Learned estimates of DFT results for known or invented materials (not simulated directly).

compound; space group; method; remark; result
K2Li2SeS; P4mm; ML-r2SCANh; without LO-TO splitting; highest zone-center phonon 381 cm-1
Ag(110)–single-layer GeSe interface; -; ML-r2SCAN+rVV10; -; unrelaxed work of separation 1.0 J/m²